# Surrogate-model predictions for materials that may not exist (not simulated directly)

At the ML-r2SCAN level, BGd7O12 [C2/c, no. 15] shows an electron effective mass m* of 2.0 mₑ.
At the ML-r²SCAN+rVV10 level, AgCuCdSiS4 [I-4, no. 82] shows an electron effective mass m* of 0.22 mₑ.
At the ML-r²SCAN+rVV10 level, C10H16CdN2O4S4 [P-1, no. 2] shows an electron effective mass m* of 7 mₑ.
At the ML-r²SCAN+rVV10 level, CsInSnBr6 [P312, no. 149] shows an electron effective mass m* of 1.0 mₑ.
According to ML-r2SCAN, Tl3Mg2ZnF9 [P-3m1, no. 164] has an electron effective mass m* of 0.6 mₑ.
At the ML-r²SCAN, without spin-orbit coupling, over all directions level, Mg28Nb3Ge7N33 [Cc, no. 9] shows an electron effective mass m* of 0.4 mₑ.
At the ML-r2SCAN level, Rb3Cu3Sb2 [R-3m, no. 166] shows an electron effective mass m* of 0.4 mₑ.
According to ML-r2SCAN, KCsSmTaO5 [P4/nmm, no. 129] has an electron effective mass m* of 0.7 mₑ.
According to ML-r2SCAN, Ca2Zr2MnN5 [P21, no. 4] has an electron effective mass m* of 1.7 mₑ.
At the ML-r²SCAN+U level, TlTa3O9 [Cmmm, no. 65] shows an electron effective mass m* of 0.5 mₑ.
At the ML-r²SCAN+rVV10 level, NaRbHfTe3 [C2/m, no. 12] shows an electron effective mass m* of 0.9 mₑ.
At the ML-r2SCAN level, Be2SnHg2GeS8 [Imma, no. 74] shows an electron effective mass m* of 0.24 mₑ.
At the ML-r²SCAN+rVV10 level, C14H8Li2N8 [P-1, no. 2] shows an electron effective mass m* of 6 mₑ.
At the ML-r²SCAN+rVV10 level, Na2USb2Se6 [C2/m] shows an electron effective mass m* of 15 mₑ.
At the ML-r²SCAN+rVV10 level, Cs3Ce2BiS6 [C2/m, no. 12] shows an electron effective mass m* of 3 mₑ.
At the ML-r²SCAN+rVV10 level, FrK3YTl3F16 [P31, no. 144] shows an electron effective mass m* of 0.8 mₑ.